Estimates, from a fitted model

For each compound: ML-estimated atomic volume [Å³]; ML-estimated Young's modulus E [GPa]
CsTa₃V₃O₁₅ (Pnnm): 15.96 110
Rh₂N: 11.47 200
HgH₄Pt₄C₆O₂: 13.95 40
RbCuTe₄: 32.9 28
K₂.₅₅Li₀.₄₅Ag₂F₇: 15.92 40
Cs₂FNb₂S₆: 27.2 36
TbZnW₂O₈: 12.12 130
Ba₂Ca₂TaBiO: 28.6 65